Properties predicted by machine learning for real and hypothetical materials (not calculations).

TaNi$_{2}$ in contact with InGaP$_{2}$ (001) / ML-r2SCAN with HSE06 band edges (remark: this method failed a lab check) / electron barrier height: 0.8 eV
PtCoO2 on ZnTe(001) / ML-r2SCAN with HSE06 band edges (remark: this method failed a lab check) / electron barrier height: 1.7 eV
ZrNi$_{2}$Ga in contact with AlSb (110) / ML-r2SCAN with HSE06 band edges (remark: this method failed a lab check) / electron barrier height: 0.8 eV
YCu$_{5}$ in contact with Ga$_{2}$AsSb (001) / ML-r2SCAN with HSE06 band edges (remark: this method failed a lab check) / electron barrier height: -0.1 eV
PdSn in contact with AlN (0001) / ML-r2SCAN with HSE06 band edges (remark: this method failed a lab check) / electron barrier height: 2.6 eV
ScB$_{12}$ in contact with Si (111) / ML-r2SCAN with HSE06 band edges (remark: this method failed a lab check) / electron barrier height: 0.4 eV
Ti$_{3}$SiC$_{2}$ in contact with H-terminated diamond (111) / ML-r2SCAN with HSE06 band edges (remark: this method failed a lab check) / electron barrier height: 4.8 eV
La$_{2}$Sb in contact with ZnO (000-1) / ML-r2SCAN with HSE06 band edges (remark: this method failed a lab check) / electron barrier height: 0.0 eV
GeCu$_{3}$ in contact with ZnO (0001) / ML-r2SCAN with HSE06 band edges (remark: this method failed a lab check) / electron barrier height: 0.1 eV
Pt$_{7}$Cu in contact with Ga$_{2}$AsP (001) / ML-r2SCAN with HSE06 band edges (remark: this method failed a lab check) / electron barrier height: 1.1 eV
HfZn$_{2}$ in contact with Ge (110) / ML-r2SCAN with HSE06 band edges (remark: this method failed a lab check) / electron barrier height: 0.5 eV
La$_{4}$Rh$_{3}$ in contact with AlGaAs$_{2}$ (110) / ML-r2SCAN with HSE06 band edges (remark: this method failed a lab check) / electron barrier height: 0.7 eV
LaH2 on Ge(110) / ML-r2SCAN with HSE06 band edges (remark: this method failed a lab check) / electron barrier height: 0.5 eV
Nb$_{3}$Ir in contact with InAlAs$_{2}$ (001) / ML-r2SCAN with HSE06 band edges (remark: this method failed a lab check) / electron barrier height: 0.6 eV
LaSe in contact with β-Ga$_{2}$O$_{3}$ (100) / ML-r2SCAN with HSE06 band edges (remark: this method failed a lab check) / electron barrier height: 0.1 eV
VNi$_{3}$ in contact with Si (100), with interfacial Mo / ML-r2SCAN with HSE06 band edges (remark: this method failed a lab check) / electron barrier height: 0.6 eV
Pd$_{5}$B$_{2}$ in contact with β-Ga$_{2}$O$_{3}$ (001) / ML-r2SCAN with HSE06 band edges (remark: this method failed a lab check) / electron barrier height: 0.6 eV
V$_{3}$Pt in contact with O-terminated diamond (111) / ML-r2SCAN with HSE06 band edges (remark: this method failed a lab check) / electron barrier height: 3.0 eV
Ti2AlC on AlGaAs2(110) / ML-r2SCAN with HSE06 band edges (remark: this method failed a lab check) / electron barrier height: 0.6 eV
Pt$_{3}$Si in contact with AlSb (110) / ML-r2SCAN with HSE06 band edges (remark: this method failed a lab check) / electron barrier height: 1.0 eV
ScNiGa$_{2}$ in contact with Ge (111) / ML-r2SCAN with HSE06 band edges (remark: this method failed a lab check) / electron barrier height: 0.4 eV
Er3Si5 on AlN(10-10) / ML-r2SCAN with HSE06 band edges (remark: this method failed a lab check; 4f levels left out) / electron barrier height: 2.3 eV
TiIr in contact with 3C-SiC (100) / ML-r2SCAN with HSE06 band edges (remark: this method failed a lab check) / electron barrier height: 0.5 eV
Hf$_{2}$Ni in contact with ZnO (0001) / ML-r2SCAN with HSE06 band edges (remark: this method failed a lab check) / electron barrier height: -0.3 eV
RhSn in contact with BP (110) / ML-r2SCAN with HSE06 band edges (remark: this method failed a lab check) / electron barrier height: 1.4 eV
Ni in contact with Si (110) / ML-r2SCAN with HSE06 band edges (remark: this method failed a lab check) / electron barrier height: 0.5 eV
Ti on 6H-SiC(0001) / ML-r2SCAN with HSE06 band edges (remark: this method failed a lab check) / electron barrier height: 0.9 eV
Be2Fe on 3C-SiC(110) / ML-r2SCAN with HSE06 band edges (remark: this method failed a lab check) / electron barrier height: 0.4 eV
Mo3Os on O-terminated diamond(001) / ML-r2SCAN with HSE06 band edges (remark: this method failed a lab check) / electron barrier height: 3.3 eV
HfW2 on Ga2AsSb(110) / ML-r2SCAN with HSE06 band edges (remark: this method failed a lab check) / electron barrier height: 0.0 eV
PdGe in contact with O-terminated diamond (100) / ML-r2SCAN with HSE06 band edges (remark: this method failed a lab check) / electron barrier height: 3.2 eV
IrGa in contact with c-BN (110) / ML-r2SCAN with HSE06 band edges (remark: this method failed a lab check) / electron barrier height: 2.9 eV